Values estimated by a neural network for known or invented materials:

silicon aluminum strontium oxide glass (Al/(Si+Al+Sr) = 0.23, Sr/(Si+Al+Sr) = 0.07) | ML-r²SCAN+rVV10 (remark: a learned potential made the glass) | density 2.51 g/cm³
monolayer ZrS3 on Sn(100) | ML-r²SCAN+rVV10 | unrelaxed work of separation 0.36 J/m²
Cs2Pd3S4 [Fmmm, no. 69] | ML-DFT-r2SCAN | mean lattice thermal conductivity with one isotope of each element at 300 K by the Boltzmann equation in r2SCAN 2.86 W/(m K)
Bi8FeNi7Y8 [F-43m, no. 216] | ML-DFT-r2SCAN | bulk modulus 83 GPa
Fd-3m CoCr2O4(100) on P-4m2 InGaSb2(112) [zincblende (110)] | ML-r²SCAN+rVV10 with HSE06 band edges | valence offset (film less substrate) -1.98 eV
Cr6GeS5 [C2/m, no. 12], (001)-oriented surface | ML-DFT-r2SCAN | work function 4.58 eV
a-SiO2/a-HfO2 interface with Ga–Ti oxide interlayer (cation ratio 50:50) | ML-DFT-r2SCAN (remark: a learned potential made the glass; this method failed a lab check; the HfO2 is largely crystalline) | threshold shift 0.046 V
Hf2PdSb3 [P-4m2, no. 115] | ML-DFT-r2SCAN | plasma frequency 4.08 eV
P42/mnm MgF2(110) on Pm-3m SrTiO3(100), fit 4 | ML-r²SCAN+rVV10 with HSE06 band edges | valence offset (film less substrate) -3.20 eV
Er6IrS10 [P-1, no. 2] | ML-DFT-HSE06 (remark: 4f levels left out) | predicted band gap 1.35 eV
Nb3OSn [Pm-3m, no. 221], (110)-oriented surface | ML-r²SCAN+rVV10 | work function 3.83 eV
MoTaTi [Pmm2, no. 25], (001)-oriented surface | ML-DFT-r2SCAN | work function 4.25 eV
Br5ClRb2W [Fmm2, no. 42] | ML-r²SCAN+U+rVV10 | hole mass 3.03 m_e
Cd4Zr3TiO12 [Cm] | ML-DFT-HSE06 (remark: without LO-TO splitting) | top optical phonon 768 cm-1
Ca(OH)2(H2O) in bilayer form | ML-r²SCAN+rVV10 (remark: this method failed a lab check) | work of separation 0.580 J/m²
ISbZn2 [I-42d, no. 122] | ML-HSE06+D3 | predicted band gap 1.98 eV